ML-r²SCAN+rVV10 gives Lu0.6Ti0.2Bi0.2O1.6 glass (remark: a learned potential made the glass) a formation energy of -3.24 eV/atom. ML-r²SCAN+rVV10 gives Al0.59Na0.29Si0.12O1.27 glass (remark: a learned potential made the glass) a formation energy of -2.98 eV/atom. ML-r²SCAN+rVV10 predicts that In0.2Ge0.04Sb0.1S0.66 glass (remark: a learned potential made the glass) has a formation energy of -0.38 eV/atom. ML-r²SCAN+rVV10 gives Al0.94Ta0.06O1.56 glass (remark: a learned potential made the glass) a formation energy of -3.21 eV/atom.